Estimated by a model fitted to DFT

| Compound | Method | Remark | Work of separation W_sep [J m⁻²] |
|---|---|---|---|
| Ti3AlN(110) with a NbAs(001) overlayer | estimated r2SCAN+rVV10 | - | 4.46 |
| I41/amd Mo2N(001) on I-4 Ni3P(110) | estimated r2SCAN+rVV10 | - | 3.34 |
| Al3Sc(111) on Pt-ended PtCoO2(0001) (delafossite structure) | estimated r2SCAN+rVV10 | this method has passed no lab check, and failed one on pairs that react | 5.89 |
| 4H SiC(10-10) with an YbHg(111) overlayer | estimated r2SCAN+rVV10 | this method failed a lab check: work of separation | 2.4 |